Output of a DFT surrogate for real and hypothetical materials (not calculations):

When monoclinic Cs3F6O9P3Sb2(100) surface (space group C2/c) is calculated with ML-r2SCAN meta-GGA, the surface energy is 0.15 J/m2.
When tetragonal CaNa2O7Ru2 (space group I4/mmm) is calculated with ML-r2SCAN meta-GGA, the hole mass is 2.25 m_e.
When cubic GeMnNiTi (space group F-43m) is calculated with ML-r2SCAN meta-GGA (remark: without LO-TO splitting), the top optical phonon is 262 cm-1.
When rhombohedral GaY4Zn3 (space group R-3m) is calculated with ML-r2SCAN meta-GGA, the plasma frequency is 3.53 eV.
When orthorhombic Al2MoTi(110) surface (space group Pmmm) is calculated with ML-r2SCAN meta-GGA, the work function is 4.28 eV.
When orthorhombic Br5Cs4Rb (space group Immm) is calculated with ML-r2SCAN+rVV10, the energy of formation is -2.03 eV/atom.
We ran ML-r2SCAN meta-GGA on trigonal Rh2Se4Si5Y6 (space group P31m) and found that its phonon-limited resistivity at 300 K is 58 μΩ cm.
We ran ML-r2SCAN+rVV10 on orthorhombic Ba2Ge7K2Pt8(101) surface (space group Pmm2) and found that its surface energy is 0.87 J/m2.
When orthorhombic O5Sr2W(100) surface (space group Pnma) is calculated with ML-r2SCAN meta-GGA, the surface energy is 0.74 J/m2.
We ran ML-r2SCAN meta-GGA on Bi/Ta site exchange in hexagonal BiO19Ta7 (space group P-6c2) (charge: 0) and found that its energy to exchange two nearby atoms is 2.18 eV.
When a TiSe2 contact to monolayer GeSe is calculated with ML-r2SCAN+rVV10, the unrelaxed work of separation is 0.34 J/m².
When melt-quenched amorphous La45.1O29.7N25.3 is calculated with ML-r2SCAN meta-GGA (remark: a learned potential made the glass), the static dielectric constant is 28.2.
When tetragonal Bi2HfSc6 (space group P4/mmm) is calculated with ML-r2SCAN meta-GGA, the shear modulus is 39.0 GPa.
When orthorhombic PRbS3Sb2Se (space group Cmmm) is calculated with ML-r2SCAN meta-GGA, the mean electron mass is 0.41 m_e.
When interstitial H in CdGaPS (space group R3m) is calculated with an ML model of the study of a defect (r2SCAN, against HSE06's band edges) (remark: further charges may be stable), the defect's formation energy in mid-gap, under the growth that favours it is 1.47 eV.
We ran ML-r2SCAN meta-GGA on a neutral O vacancy in tetragonal Gd2O2Se (space group I4/mmm) (in the oxygen-rich limit) and found that its defect formation energy is 6.72 eV.